Approximate values from a learned model for possibly hypothetical materials (not first-principles results).

At the ML-r²SCAN+rVV10 level, hexagonal Nb3Te4 (11-20)/TiSi2 (111) [Fddd], fit 2 (remark: this method failed a lab check) shows a work per unit area to separate the interface into two free surfaces of 1.03 J/m2.
At the ML-r²SCAN+rVV10 level, CsCl-type HoHg (110)/Ru2Al9 (001) [P2_1/c] (remark: this method failed a lab check) shows a work per unit area to separate the interface into two free surfaces of 2.49 J/m2.
At the ML-r²SCAN+rVV10 level, tetragonal NbP (101)/cubic PbTe (100) (remark: this method failed a lab check) shows a work per unit area to separate the interface into two free surfaces of 1.34 J/m2.
At the ML-r²SCAN+rVV10 level, rhombohedral RbSmO2 (0001)/orthorhombic BaCO3 (001) (remark: this method failed a lab check) shows a work per unit area to separate the interface into two free surfaces of 0.48 J/m2.
At the ML-r²SCAN+rVV10 level, perovskite LaLuO3 (100)/fcc Cu (100) (remark: this method failed a lab check) shows a work per unit area to separate the interface into two free surfaces of 1.45 J/m2.
According to ML-r²SCAN+rVV10, Fd-3m YRh2(100) on P-3m1 AgScSe2(0001), fit 2 (remark: this method failed a lab check) has a work per unit area to separate the interface into two free surfaces of 2.25 J/m2.
According to ML-r²SCAN+rVV10, rock-salt HoS (100)/monoclinic LaNbO4 (110), fit 2 (remark: this method failed a lab check) has a work per unit area to separate the interface into two free surfaces of 0.91 J/m2.
At the ML-r²SCAN+rVV10 level, cubic HoTl (110)/tetragonal MoSi2 (101), fit 4 (remark: this method failed a lab check) shows a work per unit area to separate the interface into two free surfaces of 2.65 J/m2.
At the ML-r²SCAN+rVV10 level, tetragonal TiAl3 (001)/tetragonal CaO2 (001) (remark: this method failed a lab check) shows a work per unit area to separate the interface into two free surfaces of 6.96 J/m2.
According to ML-r²SCAN+rVV10, hexagonal HfB2 (0001)/tetragonal TlInSe2 (100) (remark: this method failed a lab check) has a work per unit area to separate the interface into two free surfaces of 2.55 J/m2.
At the ML-r²SCAN+rVV10 level, orthorhombic GeSe (001)/cubic AlP (111)A (remark: this method failed a lab check) shows a work per unit area to separate the interface into two free surfaces of 1.00 J/m2.
At the ML-r²SCAN+rVV10 level, cubic HfN (100)/rhombohedral RbNdO2 (0001) (remark: this method failed a lab check) shows a work per unit area to separate the interface into two free surfaces of 0.22 J/m2.
According to ML-r²SCAN+rVV10, cubic BeS (110)/tetragonal LuPO4 (110) (remark: this method failed a lab check) has a work per unit area to separate the interface into two free surfaces of 0.72 J/m2.
According to ML-r²SCAN+rVV10, P63/mmc InGaO3(11-20) on R-3m TlErS2(0001) (remark: this method failed a lab check) has a work per unit area to separate the interface into two free surfaces of 0.47 J/m2.
At the ML-r²SCAN+rVV10 level, monoclinic HfSe3 (101)/trirutile MgSb2O6 (100), fit 2 (remark: this method failed a lab check) shows a work per unit area to separate the interface into two free surfaces of 0.58 J/m2.
According to ML-r²SCAN+rVV10, fcc Au (111)/tetragonal CuGaS2 (110), fit 2 (remark: this method failed a lab check) has a work per unit area to separate the interface into two free surfaces of 0.97 J/m2.